Rough figures, taken from calculations and perturbed at random.

The approximate r²SCAN activation energy of diffusion for diffusion of Cu-site Zr via Cu vacancies in fcc copper is 1.32 eV.
With exchange and correlation described by approximate r²SCAN, the activation energy of diffusion for diffusion of Ir-site Zn via Ir vacancies in fcc iridium is about 4.2 eV.
According to approximate r²SCAN, the activation energy of diffusion for Zn migration by the vacancy mechanism in Nb (Im-3m, bcc, on Nb's site, paired with a vacancy of Nb) equals about 2.80 eV.
This section concerns Ni migration by the vacancy mechanism in Cu (Fm-3m, fcc, on Cu's site, paired with a vacancy of Cu), whose activation energy of diffusion in approximate r²SCAN is 2.1 eV.
According to approximate r²SCAN, the activation energy of diffusion for diffusion of Rh-site Ni via Rh vacancies in fcc rhodium equals about 3.62 eV.
The activation energy of diffusion for diffusion of Au-site Ru via Au vacancies in fcc gold, according to approximate r²SCAN, is 1.53 eV.
Estimated activation energy of diffusion for diffusion of Au-site Zr via Au vacancies in fcc gold (approximate r²SCAN): about 1.41 eV.
Entry for diffusion of Al-site Mg via Al vacancies in fcc aluminum: approximate r²SCAN activation energy of diffusion = about 1.90 eV.
Density functional theory with approximate r²SCAN puts the activation energy of diffusion for diffusion of Mo-site Zr via Mo vacancies in bcc molybdenum at 4.77 eV.
The activation energy of diffusion that approximate r²SCAN assigns to diffusion of Ir-site Mo via Ir vacancies in fcc iridium is about 4.56 eV.
For Cr migration by the vacancy mechanism in Pt (Fm-3m, fcc, on Pt's site, paired with a vacancy of Pt) (remark: In r2SCAN the guest polarises the host, so that the supercell has 14 Bohr magnetons at the lowest form, and 8 at the saddle), the approximate r²SCAN activation energy of diffusion is 1.75 eV.
For the activation energy of diffusion of diffusion of Ag-site Mo via Ag vacancies in fcc silver, approximate r²SCAN yields 2.04 eV.
Approximate r²SCAN predicts the activation energy of diffusion for diffusion of Ti-site Pd via Ti vacancies in hcp titanium to be 2.52 eV.
With exchange and correlation described by approximate r²SCAN, the activation energy of diffusion for diffusion of Ag-site vanadium via Ag vacancies in fcc silver is about 1.3 eV.
The value we adopt for the approximate r²SCAN activation energy of diffusion of diffusion of Ru-site Nb via Ru vacancies in hcp ruthenium is about 5.47 eV.
